ML estimates for possibly hypothetical materials (not simulated directly)

ML-r2SCAN run on tetragonal Ag₂Pd₂Y in I4/mmm finished: plasmonic quality factor −ε1/ε2 at 633 nm = 0.13